RhNi2Fe6 intermetallic (space group P4_12_12, tetragonal) | ML-r2SCAN | spin polarization ratio at the Fermi level -62 %
Nb5Ga intermetallic (space group Amm2, orthorhombic) | ML-r2SCAN | σ_abs/V for a small spherical nanoparticle in water at λ = 400–700 nm 12.1 μm²/μm³
As14 H20 O8 Pt1 (space group P-1, triclinic) | ML-r2SCAN+rVV10 shifted to the HSE06 gap | ideal solar cell efficiency for a 0.5 μm thick absorber with direct absorption only 8.2 %
Ca6VGa intermetallic (space group Pmmn, orthorhombic) | ML-r2SCAN | Re(ε) at 633 nm -7.7
silver rhodium oxide (AgRhO2) (space group R-3m, rhombohedral) | ML-r2SCAN | vibrational free energy at 100 K 62.9 meV atom⁻¹
tin zinc copper oxide (Sn14ZnCuO16) (space group P4/mmm, tetragonal) | ML-r2SCAN+U | vibrational free energy at 1000 K -326 meV atom⁻¹
scandium rhenium germanide (ScRe4Ge2) (space group P4_2/mnm, tetragonal) | ML-r2SCAN | Im ε_inter at ħω = 2 eV 21.7
FeCo5Ni8Pt4 intermetallic (space group Cmmm, orthorhombic) | ML-r2SCAN | volume 11.9 Å3/atom